Approximate values: calculated results with some random noise added.

The (+1/0) thermodynamic transition level below the conduction band edge obtained with approximate HSE06 for Ge on Al's site next to Li on Al's site in wurtzite AlN (P63mc) is about 4.74 eV.
Question: For the Al(Ga)-Li(Ga) complex in beta-gallia (C2/m), what is the (0/−1) thermodynamic transition level below the conduction band edge in approximate HSE06? Answer: about 2.63 eV.
Note that the approximate HSE06 (−1/−2) thermodynamic transition level below the conduction band edge for Li on Mg's site next to N on O's site in MgO (Fm-3m) is 3.60 eV.
Based on approximate HSE06, the (+2/0) thermodynamic transition level below the conduction band edge for the C(Al)-Hf(Al) complex in α-aluminium oxide (R3̄c) (remark: C_Al–Hf_Al(0) has rearranged away from the named sites) is estimated at 4.20 eV.
The (+4/+3) thermodynamic transition level below the conduction band edge obtained with approximate HSE06 for the Al(B)-B(N) complex in h-boron nitride (P6₃/mmc) (remark: Al_B–B_N(+4) may not be converged; Al_B–B_N(+3) may not be converged) is about 5.69 eV.
For reference, the approximate HSE06 (−1/−2) thermodynamic transition level below the conduction band edge for the C(O)-Ge(Si) complex in α-quartz silicon(IV) oxide (P3₂21) (remark: C_O–Ge_Si can rearrange into a lower defect) is about 2.4 eV.
With the approximate HSE06 functional, the (+4/+3) thermodynamic transition level below the conduction band edge for the C(O)-F(O) complex in alpha-aluminium oxide (remark: C_O–F_O(+4) may not be converged) works out to about 6.52 eV.
For the (+2/+1) thermodynamic transition level below the conduction band edge of the Oᵢ-Oᵢ complex in c-indium sesquioxide, approximate HSE06 yields about 1.7 eV.
Result for the V(Cu)-V(Cu) complex in cuprite (dicopper oxide) (remark: the host may rearrange around v_Cu–v_Cu(-1)), approximate HSE06 level, (0/−1) thermodynamic transition level below the conduction band edge: 1.72 eV.
With exchange and correlation described by approximate HSE06, the (+2/+1) thermodynamic transition level below the conduction band edge for the Sn(In)-Fᵢ complex in indium gallium zinc oxide (P2/m, compositionally ordered alloy) (remark: Sn_In–F_i(+2) can rearrange into a lower defect; Sn_In–F_i(+1) is lower with its parts further apart; the host may rearrange around Sn_In–F_i(+1); Sn_In–F_i can rearrange into a lower defect) is 2.49 eV.
Next is the Mg(Si)-Ti(Si) complex in 4H-carborundum, where approximate HSE06 puts the (+1/0) thermodynamic transition level below the conduction band edge at about 3.15 eV.
The approximate HSE06 (+1/0) thermodynamic transition level below the conduction band edge for Ga on Al's site next to interstitial O in α-Al2O3 (R-3c) is about 6.86 eV.
Evaluating the (−2/−3) thermodynamic transition level below the conduction band edge for the C(S)-N(S) complex in 2H-tungsten(IV) sulfide (P6₃/mmc) (remark: C_S–N_S(-2) has its parts in two layers; C_S–N_S(-3) has its parts in two layers; at or just beyond a band edge in HSE06) with approximate HSE06 gives 0.72 eV.
We report the approximate HSE06 (+2/+1) thermodynamic transition level below the conduction band edge for the Mg(In)-V(O) complex in bixbyite indium sesquioxide as about 2.19 eV.
Within the approximate HSE06 approximation, the (+2/0) thermodynamic transition level below the conduction band edge for the Ti(Al)-Hᵢ complex in wurtzite aluminium nitride (P6₃mc) takes the value about 3.29 eV.
